Estimated by a model fitted to DFT

We ran ML-estimated DFT (r2SCAN) on interstitial N diffusion in bixbyite In2O3 (q = +1) and found that its migration barrier is 1.54 eV.